Estimated by a model fitted to DFT

Formula; Theory; Remark; Interfacial work of separation [J/m^2]
orthorhombic LaOS(110) on an orthorhombic CuSbS2(001) substrate; ML-estimated r²SCAN+rVV10; -; 0.9
Pm-3m PaIr3(111) on Imma BaAg2(011); ML-estimated r²SCAN+rVV10; -; 2.1
orthorhombic Ru5Si3(110) on a cubic NaCl(110) substrate; ML-estimated r²SCAN+rVV10; this method failed a lab check: work of separation; 1
Ga(010) on ZrO2(111) (baddeleyite structure); ML-estimated r²SCAN+rVV10; this method failed a lab check: a work of adhesion's change between two substrates; 0.7
F-43m CuCl(110) on Ia-3 Lu2O3(110); ML-estimated r²SCAN+rVV10; -; 1.1
P4/mmm FePt(001) on Pm-3m VRh3(110); ML-estimated r²SCAN+rVV10; -; 5.3
Al(001) on NiSi(210) (MnP structure); ML-estimated r²SCAN+rVV10; this method has passed no lab check, and failed one on pairs that react; 2.6
rhombohedral LaCuO3(01-12) on a hexagonal Pt2Ge(10-10) substrate; ML-estimated r²SCAN+rVV10; -; 2.6